# Properties predicted by machine learning for known or invented materials

crystal  symmetry  case  functional  remark  result
Sr₃Ta₂O₈  C2/c  -  ML-r²SCAN  -  electronic permittivity 3.46
Ca₄Zr₃O₁₀(100) slab  I4/mmm  from the bulk band edges  ML-HSE  -  ionization potential 5.60 eV
Sc₁₁Mo₂₀VO₄₈  F222  -  ML-r²SCAN  -  predicted band gap 0.65 eV
Lu3Rh3In8  Immm  -  ML-r²SCAN  -  resistivity at 300 K 58 μΩ cm
SrCu₂Sn  R3̄m  -  ML-r²SCAN  -  plasma frequency 4.90 eV
monolayer hafnium diselenide in contact with copper(111)  -  -  ML-r2SCAN+rVV10 with HSE06 band edges  this method failed a lab check  electron barrier 0.17 eV
Al0.125Ga0.875As0.9375P0.0625/ZnSe on GaAs(001)  -  -  ML-HSE06 with spin–orbit coupling  this method failed a lab check  electron barrier from the first layer into the second -0.03 eV
Ba₆Mn₇P₄O₂₆  P1̄  -  ML-r2SCAN+U+rVV10  -  predicted band gap 1.21 eV
amorphous AlZnBBaOx (Al:Zn:B:Ba = 73:10:11:6)  -  -  ML-r2SCAN with HSE06's shift  a learned potential made the glass; this method failed a lab check  predicted Tauc gap 5.12 eV
BaF2  Fm-3m  La on Ba's site  ML-r2SCAN with HSE06 band edges  further charges may be stable  transition level above valence band (+1/0) 8.01 eV
a-Tb₂O₃ on a 4H-SiC substrate  -  -  ML-r2SCAN with hybrid band edges  a learned potential made the glass; this method failed a lab check; 4f levels left out  electron barrier -0.34 eV
AgAuBa₄(102) slab  P2/c  -  ML-r2SCAN+rVV10  -  work function 2.47 eV